Machine-learning estimates, not calculations

compound & functional & remark & interfacial work of separation [J m-2] \\
\hline
Fm$\bar{3}$m Co(110)/Fm$\bar{3}$m MgS(100) & ML-r²SCAN+rVV10 & this method failed a lab check: work of separation & 1.6 \\